| formula | space group | method | absorption of a small sphere in water (400 to 700 nm) [μm²/μm³] |
|---|---|---|---|
| Ta5Al3Rh | P6_3/mcm | ML-r²SCAN | 12.7 |
| Tb3Si3Mo4Pd2Pt3 | P-3m1 | ML-r²SCAN | 12.8 |
| DyFe2B6 | P2_1 | ML-r²SCAN | 12.7 |
| SrO6Al6 | Immm | ML-r²SCAN | 21.3 |
| Y2LaAl9 | R-3m | ML-r²SCAN | 11.4 |
| LaPdAl5 | P4/mmm | ML-r²SCAN | 13.4 |
| Mn5Rh2 | C2/m | ML-r²SCAN | 10.6 |
| Y3Ni2Sn6Ir | Pnma | ML-r²SCAN | 13.8 |
| Sc2Co3Ir | P4332 | ML-r²SCAN | 12.3 |
| BaTa3FePd2Au2 | P-6m2 | ML-r²SCAN | 14.2 |
| Er2CdGa3 | Cm | ML-r²SCAN | 12.1 |
| La2ZrZnC4 | P2/m | ML-r²SCAN | 20.9 |
| Y2Pd4Pt2B | I4/mmm | ML-r²SCAN | 14.0 |
| AlZr2N3 | P-3m1 | ML-r²SCAN | 36.6 |
| Mg5Cu6Ga | Immm | ML-r²SCAN | 11.5 |
| La2Ni3PtSb4 | P-4m2 | ML-r²SCAN | 17.5 |
| La14GeSb4Pd39Au3 | I-4m2 | ML-r²SCAN | 15.5 |
| ScAuGa | P3_212 | ML-r²SCAN | 13.5 |
| Rh2TiGa | P4/mmm | ML-r²SCAN | 9.3 |
| Ti3Ta5C4 | P4/mmm | ML-r²SCAN | 13.1 |
| Na3Dy2InPt8 | P6/mmm | ML-r²SCAN | 17.2 |
| Sc2IrSi4 | Amm2 | ML-r²SCAN | 13.7 |
| LaMg2Ti2Ga2 | P-6m2 | ML-r²SCAN | 16.1 |
| Tb6YErSc3Co | P-6m2 | ML-r²SCAN | 17.6 |
| Sc2In3Ga3 | Pmmm | ML-r²SCAN | 11.8 |
| Hf6PtAu | Pm-3 | ML-r²SCAN | 15.9 |
| TbGa6Fe4Si6Ge3 | P4_2/nmc | ML-r²SCAN | 7.05 |
| Ba3Sr2In4 | P-3m1 | ML-r²SCAN | 32.1 |
| MgAg4 | Imma | ML-r²SCAN | 31.5 |
| Sc6RhAl5 | Cmmm | ML-r²SCAN | 14.9 |
| Y4Zn2InNi3Ru6 | I-4 | ML-r²SCAN | 14.5 |
| AlV6Zn2Ga6Sn6 | Cm | ML-r²SCAN | 8.85 |